NbIn2SbTe4 in P-3m1, #164, (0001) slab / ML-r²SCAN+rVV10 / work function 4.28 eV